Estimated by a model fitted to DFT

1. cubic CoGa(110) with a cubic Cu3Au(100) overlayer: surrogate r2SCAN+rVV10 work of separation 3.3 J/m²